Output of a DFT surrogate for real and hypothetical materials.

formula; space group; case; functional; remark; result
Rb2NaRhH6; P-3m1; at 300 K; ML-r2SCAN meta-GGA; -; median mean free path of heat carriers 21 nm
trigonal CaZn2F6; P-31m; -; ML-DD-r²SCANH with spin-orbit coupling; -; offset of the lowest direct gap above the band gap computed with DD-r²SCANH 0.26 eV
rhombohedral SiGe7O16; R32; -; ML-r²SCAN+rVV10; -; specific heat at constant volume at 298 K 0.52 J g⁻¹ K⁻¹
trigonal VSnAl; P3m1; -; ML-r2SCAN meta-GGA; -; atomisation energy per atom 4.0 eV per atom
Y3Cu4Ga4; Immm; -; ML-r2SCAN meta-GGA; -; interband contribution to ε2 at 5 eV 9
monoclinic K2MnF5·H2O(1 0 0) surface; P21/m; -; ML-r²SCAN+U; -; scalar surface stress ½ Tr f (positive if tensile) 0.1 N/m
triclinic As10H8F3LiN4O; P-1; -; ML-r²SCAN + SOC; -; spin-splitting coefficient αCB 0.000 eV Å
monoclinic RbCu2H3S2O10; C2/m; -; ML-r²SCAN shifted to the HSE06 gap; -; direct-transition absorption onset at α = 1 × 10⁴ cm⁻¹ 4.2 eV
PuAgF5; P21; -; ML-r²SCAN shifted to the HSE06 gap; -; direct-transition absorption coefficient α(589 nm) 0 per μm
orthorhombic Zn10SbAsPd6Pt6; Cmcm; -; ML-r2SCAN meta-GGA; -; net magnetization 0.00 μB per atom
cubic YbMn12; Fm-3m; -; ML-DFT-LDA; -; density of states at the Fermi energy 1.2 per eV per atom
Sc3Zn8Al; R3m; -; ML-r2SCAN meta-GGA; -; minimum unscreened plasma energy over polarizations 3.2 eV
NbRu3Mo; P21/m; -; ML-r2SCAN meta-GGA; -; rms band velocity at the Fermi level 3.7 ×10⁵ m/s
hexagonal Ni2TlCo; P63/mmc; -; ML-r2SCAN meta-GGA; -; average speed of sound 2.0 km/s
BaV2S2F8; P-1; -; ML-r²SCAN+rVV10; -; B/G 2.0
tetragonal ZnCrO4; I41/amd; O self-interstitial; ML-r²SCAN with HSE06 band edges; further charges may be stable; Ec − ε(0/+1) 2.2 eV